Estimates, from a fitted model

# ML-estimated band gap [eV]; ML-estimated shear modulus [GPa]
ordered CdSiAs1.5P0.5 = 1.82 35
BaGeS3 = 3.06 16
K2Bi8S13 = 1.07 18
Ba0.91Fe0.09Si2 = 0.74 27
BaS2O6F2 = 8.32 15
Na2Ce(VO4)2 = 2.30 28
KSb0.85Si0.15 = 0.99 7.8
Na3BaB5O10 = 4.24 24
Cd0.07Hg0.93Se = 0.58 15
Mg0.3Mn0.7GeN2 = 2.70 77
CuSbTe2 (space group I-42d, No. 122) = 0.56 18
Eu2Ge2Se4.7S0.3 = 1.69 20
Pr0.99La0.01Sb2BrO4 = 2.15 34
Ag0.0555Cu1.7945Zn0.66Cd0.44SnS4.1 (space group I-4, No. 82) = 1.39 27
Al0.95Ga0.05As0.3Sb0.7 = 1.55 34
AgInSTe = 1.39 14
CaIn2(Ta2O7)2 = 4.30 73
Sb2Se2.61S0.39 = 1.19 15
Cu4Te4Ti = 0.85 26
Li2In2SnSe6 = 2.06 14
Ag3Bi0.96Sb0.04S3 = 1.64 9
TlInAs2Se6 = 1.46 12
SrCuErC3 = 1.26 48
GaSb0.31As0.69 = 0.89 42
Tl3Sb2Cl9 (space group P-3m1) = 2.92 8
K2HfP2 = 1.25 13
Ca4O3 = 1.64 33
K2CuSb3Se6 (space group C2/c, No. 15) = 1.24 12
Cs1.5K0.5CrS4 = 1.72 7.1
Sr2GeTe2S2 (space group P21/m, No. 11) = 1.50 17
Mg0.97Ga1.386Al0.594O4 = 5.92 90
AuClF6O2 = 3.10 6.3